# Output of a DFT surrogate for materials that may not exist (not simulated directly)

When KLi2Cd2SbO6 (C2/m) is calculated with ML-r2SCAN, the electron effective mass m* is 0.38 m_0.

When C5H3NOS (P2_1/c) is calculated with ML-r2SCAN+rVV10, the electron effective mass m* is 4.5 m_0.

We ran ML-r2SCAN on KLiSO4 (P21/c) and found that its electron effective mass m* is 0.59 m_0.

We ran ML-r2SCAN on BaAl2ZrO6 (C2/c) and found that its electron effective mass m* is 1.26 m_0.

We ran ML-r2SCAN+rVV10 on C10H8F3NaN4O (P-1) and found that its electron effective mass m* is 6.9 m_0.

We ran ML-r2SCAN+rVV10 on C8H4B2S6 (I-43m) and found that its electron effective mass m* is 2.8 m_0.

We ran ML-r2SCAN+rVV10 on TlCuSe4 (P2_12_12_1) and found that its electron effective mass m* is 0.58 m_0.

We ran ML-r2SCAN on BaCa2Co2CuO6 (Pbca) and found that its electron effective mass m* is 2.8 m_0.

We ran ML-r2SCAN on Sr4Ru2O9 (P321) and found that its electron effective mass m* is 18.8 m_0.

We ran ML-r2SCAN+U on LiCa2PuVFeO9 (P2_1/c) and found that its electron effective mass m* is 7.1 m_0.

We ran ML-r2SCAN+rVV10 on NaLiPb2I6 (R3) and found that its electron effective mass m* is 0.81 m_0.

When BaH2P2O6·4H2O (P-1) is calculated with ML-r2SCAN+rVV10, the electron effective mass m* is 0.71 m_0.

We ran ML-HSE06 + SOC on Bi2TeS2 (R-3m) and found that its electron effective mass m* is 0.216 m_0.

When B4Te2Mo3PbO16 (C2/c) is calculated with ML-r2SCAN+U, the electron effective mass m* is 8.7 m_0.

When RbSbS5 (Ibam) is calculated with ML-r2SCAN+rVV10, the electron effective mass m* is 1.10 m_0.

We ran ML-r2SCAN on Rb6Na4NpNiO12 (C2/m) and found that its electron effective mass m* is 18.4 m_0.

When La5Rh2O12 (C2/m) is calculated with ML-r2SCAN, the electron effective mass m* is 16.1 m_0.

We ran ML-r2SCAN+rVV10 on Rb4ZrS4 (Amm2) and found that its electron effective mass m* is 0.89 m_0.

We ran ML-r2SCAN on Ba9Sr2MgRe6N18 (P2_12_12) and found that its electron effective mass m* is 2.60 m_0.

We ran ML-r2SCAN+rVV10 on KGdSnS3 (P2_1/m) and found that its electron effective mass m* is 0.59 m_0.

We ran ML-HSE06 with spin-orbit coupling where it matters, over all directions on ZnAlNS (P3m1) and found that its electron effective mass m* is 0.265 m_0.

When Sr3HoRhO6 (R-3c) is calculated with ML-r2SCAN, the electron effective mass m* is 5.6 m_0.

We ran ML-r2SCAN on Y4(PO4)3(OH)3 (C2/c) and found that its electron effective mass m* is 1.95 m_0.

We ran ML-r2SCAN on BaAl(LuO3)F2 (P6_3/m) and found that its electron effective mass m* is 0.47 m_0.

We ran ML-r2SCAN+rVV10 on Rb2HfFCl5 (I4mm) and found that its electron effective mass m* is 1.88 m_0.

We ran ML-r2SCAN+rVV10 on YGaTeO6 (P321) and found that its electron effective mass m* is 0.48 m_0.

We ran ML-r2SCAN on Y2OsO6 (Cc) and found that its electron effective mass m* is 7.7 m_0.

When In18H30N4S2 (P-1) is calculated with ML-r2SCAN+rVV10, the electron effective mass m* is 0.54 m_0.

We ran ML-r2SCAN+rVV10 on C6H18Cl2N2O4 (P1) and found that its electron effective mass m* is 3.7 m_0.

When TlAlSe2 (I4/mcm) is calculated with ML-r2SCAN, the electron effective mass m* is 0.31 m_0.

When CuP2H8CN2O5 (C2/c) is calculated with ML-r2SCAN+rVV10, the electron effective mass m* is 27.0 m_0.

When Te9H14ClN3O3 (P2_1) is calculated with ML-r2SCAN+rVV10, the electron effective mass m* is 0.84 m_0.